Zn$_3$BeSe$_4$ [I$\bar{4}$2m], Nb at the Zn position (Nb$_\text{Zn}$) by ML-hybrid DFT (HSE06) (remark: further charges may be stable) -> (+/0) donor level above the valence band 1.4 eV
CeCoTl [P$\bar{6}$2m], (10$\bar{1}$0) surface by ML-DFT (r2SCAN) -> γ$_{surf}$ 1.0 J m-2
InPd$_3$Bi$_2$ [C2/m], (201) surface by an ML model of the study of adsorption in HSE06+D4 (starting from r²SCAN's structures) -> sulfur adsorption energy E$_{ads}$ at the HSE06-D4 level -0.6 eV
amorphous TiLaO$_x$ (Ti:La = 59:41) by an ML model of a learned potential -> specific mass 5.2 g/cm³
cubic Fe (110) covered by cubic Dy$_2$O$_3$ (110), fit 2 by ML-r²SCAN+rVV10 (remark: this method failed a lab check) -> separation work 1.8 J m-2
PtTe/ML BiOCl junction by ML-r²SCAN+rVV10 -> work of adhesion W$_{adh}$ for rigid separation 0.2 J m-2
GeC$_3$ [P$\bar{4}$m2], C vacancy migration, path: the easiest by ML-HSE06 on a learned potential's paths -> diffusion energy barrier 1.1 eV
Pd(111) on Al2O3(11−20) (corundum structure) by ML-r²SCAN+rVV10 with HSE06 band edges -> n-type Schottky barrier height 3.8 eV
Zn$_2$Sn$_2$As$_3$P [C2], Fe at the Sn position (Fe$_\text{Sn}$), under the most favorable growth conditions for the defect by ML-r²SCAN+rVV10 with HSE06 band edges (remark: further charges may be stable) -> defect formation energy with E$_F$ halfway between the VBM and CBM 1.5 eV
As$_8$Ru$_5$Pb$_5$S$_2$ [I4/m], (310) surface by ML-DFT (r2SCAN) -> γ$_{surf}$ 0.7 J m-2
Sc(SO$_3$)Cl [P2$_1$/m], (100) surface, from the bulk band edges by ML-hybrid DFT (HSE06) -> ionization potential 8.7 eV
Ti [P63/mmc], dilute Sn solute by ML-DFT (r2SCAN) -> heat of solution ΔH$_{sol}$ from the pure element -1.1 eV